Rough figures, taken from calculations and perturbed at random

Formula, System, Functional, Remark, Result
α-quartz SiO2, interstitial Cu and C substituting for O on neighbouring sites, approximate HSE06, -, transition level above valence band (+2/+1) 1.13 eV
wurtzite GaN, nearest-neighbor pair of a F interstitial and substitutional C on the N sublattice, approximate HSE06, C_N–F_i(+1) can rearrange into a lower defect; the host may rearrange around C_N–F_i(+1); C_N–F_i can rearrange into a lower defect, (+1/0) level measured from the valence band maximum 0.95 eV